Output of a DFT surrogate for real and hypothetical materials:

Calculations on the interface between OsO2 and AlP(001) with ML-r²SCAN yield an interface energy of -3.63 J/m².
With ML-PBEsol, we obtain for MnPt(111) (Pm-3m, cubic) a work function of 4.67 eV.
Calculations on Pt12Zn3Al (P4/mmm) with ML-r²SCAN yield a plasma frequency of 5.34 eV.
With ML-r²SCAN+rVV10, we obtain for P63/mmc Dy(10-10) on Cmc21 Al4CO4(010) (remark: this method failed a lab check) a work of separation of 1.98 J/m².
Calculations on amorphous Al40Sb34La26 oxide with ML-r²SCAN (remark: a learned potential made the glass) yield a formation energy of -2.81 eV/atom.
With ML-r²SCAN, we obtain for a neutral O vacancy in GdSn2TaV8O28 (P-1, triclinic) (O-rich) a defect formation energy of 3.58 eV.
Calculations on ScRu on AlGaN2(10-10) with ML-r²SCAN with HSE06 band edges (remark: this method failed a lab check) yield an electron barrier of 1.70 eV.
Calculations on LuO2 (Immm, orthorhombic) with ML-r²SCAN yield an energy of formation of -3.13 eV per atom.
With ML-r²SCAN, we obtain for the (10-10) surface of BaTe2 (P6/mmm) a work function of 4.41 eV.
Calculations on Sr3Pb2Be4Ti4O17 (C2, monoclinic) (at 300 K) with ML-r²SCAN yield an isotopically pure lattice thermal conductivity of 1.99 W/(m K).
With ML-r²SCAN, we obtain for Sc2Rh4GaSn (R-3m, rhombohedral) a shear modulus of 54 GPa.
Calculations on Pnma GeSe(001) on Fm-3m Na2O(110), fit 4 with ML-r²SCAN+rVV10 (remark: this method failed a lab check) yield a work of separation of 0.95 J/m².
With ML-r²SCAN, we obtain for Nb2Ge(21-30) (P6_3/mmc, hexagonal) a work function of 4.14 eV.
With ML-r²SCAN, we obtain for Ga5Au4Sn(113) (P-4m2, tetragonal) a work function of 4.44 eV.
Calculations on AcAuWIr2 (I-4m2, tetragonal) with ML-r²SCAN yield a shear modulus of 47.5 GPa.
Calculations on Na and Sn on each other's sites in Na3SnSi3O9F (C2/m) (charge: 0) with ML-r²SCAN yield an energy to exchange two nearby atoms of 2.71 eV.
With ML-r²SCAN, we obtain for the (001) surface of Mn3ReTc2As3 (P4/mmm) a work function of 4.03 eV.
With ML-r²SCAN, we obtain for Ti2Fe10Re3V(11-20) (R-3m, rhombohedral) a surface energy of 2.69 J/m².
With ML-r²SCAN+rVV10, we obtain for Na3Sb(0001) (P6_3/mmc) covered by Mo2N(001) (I4_1/amd) (remark: this method failed a lab check) a work of separation of 0.85 J/m².
Calculations on BaSr2In6Ga3RuPt (P4/mmm) with ML-r²SCAN yield a plasma frequency of 3.82 eV.
Calculations on the (111) surface of CaZr2ON2 (P4/nmm) with ML-RPBE yield an adsorption energy of O by RPBE of -1.87 eV.
Calculations on HgF2 (P4_2/mnm, tetragonal) with ML-r²SCAN yield an energy of formation of -1.59 eV per atom.
Calculations on Cs3CeO4(OH)2·3H2O (C2/c) with ML-r²SCAN (remark: without LO-TO splitting) yield a top optical phonon of 3775 cm⁻¹.
With ML-r²SCAN+rVV10, we obtain for PtAlCrSe4 (P2/m, monoclinic) a shear modulus of 33.7 GPa.
With ML-r²SCAN, we obtain for KMg4(PO4)3(1-12) (P-1, triclinic) a surface energy of 0.71 J/m².
Calculations on Al2O3(0001) (R-3c) covered by Al2O3(0001) (R-3c), lattice match 2 with ML-r²SCAN+rVV10 (remark: this method failed a lab check) yield a work of separation of 3.57 J/m².
With ML-r²SCAN+rVV10 with HSE06 band edges, we obtain for 1L GaS on a NiSi2(110) electrode (remark: this method failed a lab check) an electron barrier of 1.08 eV.
Calculations on Se on As's site in Cu6As4S9 (P1) with ML-r²SCAN with HSE06 band edges (remark: further charges may be stable) yield a transition level above valence band (0/-1) of 0.28 eV.
Calculations on Ge4TeS3 (R3m) with ML-r²SCAN+rVV10 yield a mean lattice thermal conductivity with one isotope of each element at 300 K by the Boltzmann equation in r2SCAN of 2.25 W/(m K).
Calculations on Br incorporated on the Se sublattice in SrSe (Fm-3m, cubic) with ML-HSE06 (remark: further charges may be stable) yield a transition level above valence band (+1/0) of 3.04 eV.
Calculations on a neutral Ni vacancy in ErNi4Ge (Cmmm, orthorhombic) (Ni-rich) with ML-r²SCAN yield a defect formation energy of 1.07 eV.
Calculations on a film of PtTi on a-HfO2 with ML-r²SCAN (remark: a learned potential made the glass; this method failed a lab check) yield an effective work function of 3.77 eV.